Estimated by a model fitted to DFT

A C–Ni defect pair (C_i–Ni_i) in cubic Y2O3 was studied in ML-HSE06 (remark: shallow levels aren't counted), where its E(−/0) - E_VBM equals 3.71 eV.
A Ta–Zn defect pair (TaZn–ZnGa) in monoclinic Ga1 In1 O4 Zn1 in P2/m, monoclinic (chemically ordered alloy) was studied in ML-estimated HSE06 (remark: shallow levels aren't counted), where its E(+/2+) - E_VBM equals 2.73 eV.